crystal & symmetry & functional & vibrational contribution to the free energy at 100 K [meV/atom] \\
\hline
Rb6Cu8WS6O33 & P42 & ML-r²SCAN & 74.6 \\
SnGe2S6 & C2/c & ML-r²SCAN & 36.2 \\
Ba2Ca2As2O & C2/m & ML-r²SCAN & 22.4 \\
K5MnO6 & C2/m & ML-r²SCAN & 45.9 \\
PdC2P3 & Imm2 & ML-r²SCAN & 77.0 \\
AgNi2InF8 & Cmmm & ML-r²SCAN+U & 42.9 \\
LaYCrO6 & P1 & ML-r²SCAN & 64.2 \\
YCuN2 & Pmn21 & ML-r²SCAN+rVV10 & 61.0 \\
CdMgS2 & I-42d & ML-r²SCAN & 35.1 \\
Ca2CuO2F & R-3m & ML-r²SCAN & 49.2 \\
CaH2P4O12 & P21/c & ML-r²SCAN & 118.1 \\
BiVSe4 & Cmcm & ML-r²SCAN+U & 18.5 \\
Sr4Ta2Te2SO15 & C2 & ML-r²SCAN+rVV10 & 62.7 \\
Ba3ZnPdO6 & R-3c & ML-r²SCAN & 46.1 \\
Sr3TaO5 & P4/mbm & ML-r²SCAN & 47.0 \\
Sr2SnO2Se2 & I4/mmm & ML-r²SCAN & 31.5 \\
GaSe2 & P-1 & ML-r²SCAN+rVV10 & 21.7 \\
In3Ga12Sb4Te28Pb & P3m1 & ML-r²SCAN+rVV10 & 11.0 \\
Ga2NiMoO6 & C2/c & ML-r²SCAN+U & 69.2 \\
Pt6Al5Rh & Cmmm & ML-r²SCAN & 30.2 \\
BiZn & P4/nmm & ML-r²SCAN & 5.1 \\
BaMn2FeSi2O9 & C2 & ML-r²SCAN+U & 74.5 \\
Ga2Cu3Ag4Ir & I4/m & ML-r²SCAN & 17.9 \\
CaFeGeO4 & Imma & ML-r²SCAN+U & 65.0 \\